Surrogate-model predictions for known or invented materials (not first-principles results):

When Nb5B6(010) on a BaTe2(112) substrate is calculated with ML-r2SCAN+rVV10 with HSE06 band edges (remark: this method failed a lab check), the electron Schottky barrier is 0.44 eV.
When melt-quenched amorphous silicon indium germanium oxide (In/(Si+In+Ge) = 0.35, Ge/(Si+In+Ge) = 0.29) is calculated with ML-r2SCAN with HSE06's shift (remark: a learned potential made the glass; this method failed a lab check), the estimated Tauc gap is 3.72 eV.
When Ga2Si2O7(100) surface in P21/c, no. 14 (from the bulk band edges) is calculated with ML-r2SCAN, the VBM depth below vacuum is 9.14 eV.
When CdCoP2O7 in P1, no. 1 is calculated with ML-r2SCAN+U, the me* is 1.19 m0.
We ran ML-r2SCAN+rVV10 on Sr(111)/RuO2(100) (remark: this method failed a lab check) and found that its W_sep is 3.64 J m⁻².
When BaSrSnTeS5 in Pmm2, no. 25 is calculated with ML-r2SCAN+rVV10, the K0 is 41.3 GPa.
When GaN(0001) contacted by MoAl5 is calculated with ML-r2SCAN with HSE06 band edges (remark: this method failed a lab check), the electron Schottky barrier is 0.41 eV.
We ran ML-r2SCAN+rVV10 on AlN(10-10) with a GdSb(100) overlayer (remark: this method failed a lab check) and found that its W_sep is 1.16 J m⁻².